formula & space group & case & theory & remark & result \\
\hline
LiAlGeS$_4$(100) & I$\bar{4}$ & - & ML-r²SCAN & - & surface energy σ 0.54 J/m² \\
Ba$_2$MgGe$_2$O$_7$ & P$\bar{4}$2$_1$m & oxygen vacancy defect, under the most favorable growth conditions for the defect & ML-r2SCAN with HSE06 band edges & further charges may be stable & E$_{form}$ (E$_F$ at midgap) 0.63 eV \\
Mg$_3$Ta$_2$O$_8$ & C2/c & - & ML-r²SCAN & - & average lattice thermal conductivity κ$_L$ at 300 K without isotope scattering (Boltzmann transport equation, r2SCAN) 5.3 W m-1 K-1 \\
TlGa3Se5 & C2/m & (20-1) surface & ML-r²SCAN & - & surface energy σ 0.15 J/m² \\
film of Sb(0001) on Sr-terminated SrHfO$_3$(101) & - & - & ML-r2SCAN+rVV10 with HSE06 band edges & - & Schottky barrier height for electrons 3.75 eV \\
Sr$_2$Pd$_3$Sb & R$\bar{3}$m & Pd$_{i}$ diffusion, path: the easiest & ML-r2SCAN on a learned potential's paths & - & migration energy ΔE$_m$ 0.36 eV \\
ordered La$_2$HfSi$_{2.5}$Ge$_{2.5}$(110) & Pbcn & - & ML-r²SCAN & - & E$_{ads}$(F) from r2SCAN -2.40 eV \\
orthorhombic Co$_2$Si(101)/hexagonal TiB$_2$(0001) junction & - & - & ML-r2SCAN+rVV10 & this method failed a lab check & work of separation 5.62 J/m² \\
amorphous SiO2/HfO2 with an oxide layer of 75% Ag and 25% Mg & - & - & ML-r²SCAN & a learned potential made the glass; this method failed a lab check; the HfO2 is largely crystalline & threshold voltage shift -0.859 V \\
CaHgTi2O6 & Cmcm & (111) surface, from the bulk band edges & ML-HSE06 & - & IP 7.05 eV \\
NaTlO$_2$(010) & C2/c & - & ML-r²SCAN & - & IP 5.26 eV \\
Hf$_3$Rh$_5$ on a ZnTe(110) substrate & - & - & ML-r²SCAN & - & specific interface energy γ$_i$ 0.93 J/m² \\
Y$_2$Cu$_3$O$_6$(011) & Immm & - & an ML model of the study of adsorption in HSE06+D4 (starting from r2SCAN's structures) & - & adsorption energy E$_{ads}$ of CO calculated using HSE06 with the D4 dispersion correction -1.12 eV \\
Rb$_2$Ba$_3$I$_2$F$_6$ & Pmm2 & - & ML-r2SCAN+rVV10 & - & bulk modulus B$_0$ 30.0 GPa \\
film of Cr(110) on Ni$_2$B(112) & - & - & ML-r2SCAN+rVV10 & this method failed a lab check & work of separation 4.43 J/m² \\
Hf$_2$N$_2$Se & P6$_3$/mmc & nitrogen-on-selenium antisite defect & ML-HSE06 & further charges may be stable & (0/-1) thermodynamic transition level above the valence band edge 0.00 eV \\
orthorhombic Ca$_2$Ga$_2$O$_5$(010)/orthorhombic Sb$_2$Se$_3$(100), fit 2 & - & - & ML-r2SCAN+rVV10 with HSE06 band edges & - & hole barrier from the film into the substrate -1.58 eV \\
InGa$_2$As$_3$ & Cc & silicon atom occupying a gallium lattice site & ML-DD-RSH-CAM & further charges may be stable & (+1/0) thermodynamic transition level above the valence band edge 1.11 eV \\
Be$_3$CrSbSe$_3$(110) & Pmn2$_1$ & - & ML-r²SCAN & - & surface energy σ 0.46 J/m² \\
defect chalcopyrite ZnIn$_2$Te$_4$(100)/SiO$_2$(100) (I$\bar{4}$2d), fit 3 & - & - & ML-r2SCAN+rVV10 with HSE06 band edges & - & hole barrier from the film into the substrate 4.14 eV \\
melt-quenched amorphous Ge–S (14 at.% Ge and 86 at.% S) & - & - & an ML model of a learned potential & - & mass density 2.17 g/cm^3 \\
Au3In on InGaAs2(001) & - & - & ML-r2SCAN with HSE06 band edges & this method failed a lab check & Schottky barrier height for electrons 0.07 eV \\
Bi$_2$SbO$_2$Se$_2$F & I4mm & - & ML-r2SCAN+rVV10 & - & estimated band-gap energy 0.38 eV \\
half-Heusler YPtSb & - & - & ML-r²SCAN & - & elastic shear modulus 52 GPa \\